{"formula": "GeP2O6F2", "sg": "P-1", "case": "at 300 K", "xc": "ML-r2SCAN+rVV10", "isotopically pure lattice thermal conductivity [W/(m K)]": 5.6}
{"formula": "Sr3Si8Pt9", "sg": "Pmm2", "xc": "ML-r²SCAN", "energy of formation [eV/atom]": -0.89}